Learned estimates of DFT results for possibly hypothetical materials

compound; space group; theory; highest LO phonon frequency at Γ [cm^-1]
AgCuGaBS4; Pc; ML-r2SCAN+rVV10; 634
Cd3Ga4Se9; I-4, No. 82; ML-DFT (r2SCAN); 268